YIn2Ag (space group F-43m), (100) surface | ML-r2SCAN | electron work function: 4.02 eV
GeTi (space group Pnma), (0 1 3) slab | ML-PBEsol | electron work function: 4.22 eV
Pd3Si2 (space group Cmcm), (1 1 1) slab | ML-RPBE | electron work function: 4.55 eV
AuLaSe (space group P4/nmm), (1 0 6) slab | ML-r²SCAN+rVV10 | electron work function: 3.55 eV
titanium(IV) sulfide (TiS2) (space group P-3m1), (0001) slab | ML-r²SCAN+D4 | electron work function: 5.96 eV
Ga2NNb2 (space group P-3m1), (0001) slab | ML-r2SCAN | electron work function: 4.51 eV
LiSiCo2 (space group Cmcm), (130) surface | ML-r2SCAN | electron work function: 3.86 eV
SnTa2 (space group P4_2/mnm), (1 0 0) slab | ML-r2SCAN | electron work function: 4.40 eV
CoGeTi3 (space group Cmcm), (1 3 0) slab | ML-r2SCAN | electron work function: 4.19 eV
Zn4Ni4Pt3Au3 (space group R3), (11-20) surface | ML-r2SCAN | electron work function: 4.73 eV
Ag3As2 (space group R-3m), (01-12) slab | ML-LDA | electron work function: 4.81 eV
CoPt2Si3 (space group P4_132), (3 1 0) slab | ML-r2SCAN | electron work function: 4.80 eV
As3Ca12Ge (space group P-3m1), (10-12) slab | ML-r2SCAN | electron work function: 2.69 eV
ScPt8 (space group I4/mmm), (211) surface | ML-r2SCAN | electron work function: 4.90 eV
SiYZn (space group P6_3/mmc), (11-28) slab | ML-r2SCAN | electron work function: 3.82 eV
MnN4SrTa2 (space group Cmcm), (1 1 1) slab | ML-r2SCAN | electron work function: 2.86 eV
Cu4KTe4 (space group P-3m1), (10-13) slab | ML-r2SCAN | electron work function: 4.52 eV
KOTe2Ti2 (space group P4/mmm), (0 0 1) slab | ML-r²SCAN+rVV10 | electron work function: 1.58 eV
Ir2Mg3P2 (space group Cmcm), (0 1 0) slab | ML-r2SCAN | electron work function: 3.17 eV
C3O4Sc10 (space group I4/mmm), (0 0 1) slab | ML-r2SCAN | electron work function: 2.99 eV
InMn (space group P4/mmm), (1 0 1) slab | ML-r2SCAN | electron work function: 4.27 eV
Al3Pd2Sr (space group P6/mmm), (10-13) slab | ML-r2SCAN | electron work function: 3.65 eV
manganese monogermanide (MnGe) (space group P4/nmm), (1 0 0) slab | ML-r2SCAN | electron work function: 4.33 eV
InPb3Zr5 (space group P6_3/mcm), (10-10) slab | ML-r2SCAN | electron work function: 4.26 eV